Estimates, from a fitted model

Each compound, then its ML-estimated fundamental band gap [electronvolts]
CeBiS2O0.52F0.48: 0.71
PrS2Ge2: 1.14
Mn0.85Cd0.15Se: 2.68
Ti2Cu3O5F4 (I4/mmm): 2.78
SrReCl9: 1.98
Ba2As1.29Sb0.71S5: 1.90
In0.14Ga0.86As: 1.20
LiTlTiO4: 3.11